| Compound | Space group | Case | Method | Remark | Result |
|---|---|---|---|---|---|
| orthorhombic Y3Ta3RuIr4PtSb6 | Pmm2 | - | ML-r2SCAN | - | bulk modulus 153 GPa |
| tetragonal TlCu7In8S16 | I-4 | antisite In on the Tl sublattice, under the most favorable growth conditions for the defect | ML-r2SCAN+rVV10 with HSE06 band edges | further charges may be stable | defect formation energy at mid-gap -0.01 eV |
| rhombohedral FeIn2GaO6 | R3 | - | ML-r2SCAN | without LO-TO splitting | highest phonon wavenumber at q = 0 (without LO–TO splitting) 641 cm-1 |
| (213)-oriented tetragonal RuCr3 surface | I4/mmm | - | ML-r2SCAN | - | work function φ 4.10 eV |
| triclinic H9PtC5Se3N5Cl4 | P-1 | - | ML-r2SCAN+rVV10 | - | effective mass (holes) 3.7 m0 |
| trigonal ordered MgSe0.5S0.5 | P3m1 | antisite S on the Mg sublattice | ML-HSE06 | further charges may be stable | (+/0) donor level above the valence band 0.99 eV |
| amorphous Sn63Ga23Zn14 oxide | - | - | ML-r2SCAN+rVV10 | a learned potential made the glass | modulus of elasticity in tension 126 GPa |
| amorphous silicon barium oxynitride (Si0.69Ba0.31O0.709N0.654) | - | - | ML-r2SCAN+rVV10 | a learned potential made the glass | E_form -2.17 eV/atom |
| triclinic CsDyGeBi2Se6 | P-1 | - | ML-r2SCAN+rVV10 | - | me* 0.43 m0 |
| monoclinic AgZnGaTe3 | Cm | Ni on the Zn site | ML-HSE06 | further charges may be stable | (0/-) acceptor level above the valence band 0.52 eV |
| Ni(001)/La2SiO5(100) | - | - | ML-r2SCAN+rVV10 | this method failed a lab check | reversible work per unit area to separate the interface into two free surfaces 1.38 J/m² |
| orthorhombic CaBiSiO5 | P2_12_12_1 | neutral vacant O site, O-rich conditions | ML-r2SCAN | - | formation enthalpy 0.73 eV |